NiHfB<sub>4</sub> [P6/mmm, No. 191] was studied in ML-r2SCAN, where its elastic constant (C33) equals 423 GPa. SnReTl<sub>4</sub>I<sub>9</sub> [P4/mnc, No. 128] was studied in ML-r2SCAN+rVV10, where its elastic constant (C33) equals 31 GPa.